Estimated by a model fitted to DFT

crystal; symmetry; system; method; remark; result
baddeleyite-type hafnia; -; N_{i}-Na_{Hf} associate; ML-predicted HSE06; shallow levels aren't counted; transition level (2-/4-) above E_v 3.6 eV
zinc-blende indium phosphide; -; Sc diffusing interstitially, q = +3; ML-estimated r2SCAN; -; migration barrier 1.61 eV
2H-MoS2; P63/mmc; O on S's site next to S on Mo's site; estimated HSE06; shallow levels aren't counted; double acceptor level (-/2-) above E_v 1.34 eV
4H-silicon carbide; -; V_{C}-mediated K_{C} diffusion, q = -3; surrogate r2SCAN; -; migration barrier 4.15 eV
fluorite-type calcium fluoride; -; Si diffusing interstitially, q = 0; ML-HSE06; -; migration barrier 1.01 eV
wurtzite GaN; P63mc; K on Ga's site next to interstitial Li; estimated HSE06; shallow levels aren't counted; donor level (+/0) above E_v 0.71 eV
boron nitride (BN); No. 216; Cl_{i}-F_{N} associate; ML-HSE06; -; binding energy of the complex (energy released on pairing) for neutral defects 3.15 eV
wurtzite AlN; P63mc; O on N's site next to P on Al's site; estimated HSE06; shallow levels aren't counted; transition level (+/-) above E_v 4.28 eV
theta-aluminum oxide; No. 12; H_{i}-Te_{O} associate; surrogate HSE06; -; binding energy of the complex (energy released on pairing) for Te_{O}^{••} + H_{i}^{•} → (Te_{O}-H_{i})^{•••} -0.54 eV
zinc-blende gallium arsenide; No. 216; V_{Ga}-Ti_{Ga} associate; ML-predicted HSE06; -; binding energy of the complex (energy released on pairing) for Ti_{Ga}^{•} + V_{Ga}′ → (Ti_{Ga}-V_{Ga})^{×} 0.54 eV
zinc-blende CdTe; F-43m; Ca on Cd's site next to Sn on Cd's site; ML-estimated HSE06; shallow levels aren't counted; transition level (2+/0) above E_v 0.91 eV
rutile germania; -; V_{Ge}-mediated Sr_{Ge} diffusion, q = -6; ML-r2SCAN; -; migration barrier 2.62 eV
C; Fd-3m; Pd on C's site next to interstitial F; estimated HSE06; -; binding energy of the complex (energy released on pairing) for neutral defects 3.63 eV
rutile TiO2; P42/mnm; Fe on Ti's site next to interstitial Ni; ML-predicted HSE06; shallow levels aren't counted; transition level (4+/3+) above E_v 0.09 eV
A-lanthana; -; Y_{La}-Mg_{La} associate; ML-HSE06; -; binding energy of the complex (energy released on pairing) for Fermi energy at the conduction band edge -0.06 eV
β-Ga2O3; C2/m; In on Ga's site next to Si on O's site; ML-HSE06; -; binding energy of the complex (energy released on pairing) for In_{Ga}^{×} + Si_{O}^{••••} → (In_{Ga}-Si_{O})^{••••} -0.02 eV
cubic boron arsenide; No. 216; N_{i}-Be_{i} associate; surrogate HSE06; -; binding energy of the complex (energy released on pairing) for Be_{i}^{×} + N_{i}^{•} → (Be_{i}-N_{i})^{•} 1.09 eV
SiO2; P3221; vanadium migration by the interstitial mechanism, α-quartz, charge +1; ML-predicted r2SCAN; -; migration barrier 0.71 eV
ZrO2; P42/nmc; Pt migration by the interstitial mechanism, tetragonal, charge 0; estimated r2SCAN; -; migration barrier 1.77 eV
zinc-blende aluminum arsenide; -; Br diffusing interstitially, q = +1; surrogate r2SCAN; -; migration barrier 1.31 eV
bixbyite In2O3; Ia-3; Ag on In's site next to Cd on In's site; ML-predicted HSE06; shallow levels aren't counted; double acceptor level (-/2-) above E_v 1.68 eV
germanium-I; -; H_{i}-Cr_{i} associate; ML-estimated HSE06; shallow levels aren't counted; donor level (+/0) below E_c 0.32 eV
zinc-blende gallium phosphide; -; Be_{i}-Te_{P} associate; ML-predicted HSE06; shallow levels aren't counted; transition level (3+/+) above E_v 0.66 eV
zinc-blende GaSb; F-43m; Be on Ga's site next to interstitial F; ML-HSE06; -; binding energy of the complex (energy released on pairing) for Fermi energy at mid-gap -0.09 eV